Estimates, from a fitted model

# ML-estimated band-gap energy [electronvolts]; ML-estimated thermal conductivity [W/(m K)]; ML-estimated hardness [gigapascals]
In0.21Ga0.79CuS2 (I-42d) | 2.18 3.62 3.8
Cs2Na0.9K0.1FeCl6 | 2.28 0.98 1.2
Rb2In2SiS6 | 3.24 0.95 1.8
tin tetrachloride | 4.64 1.25 0.56
SbBrO | 2.99 1.48 1.3
La0.8Y0.2As (P63/mmc) | 0.35 1.85 4.2
Ba4ZnSiP4Se13 | 2.14 0.64 1.9
RbV3Te2O12 | 2.54 1.37 4.3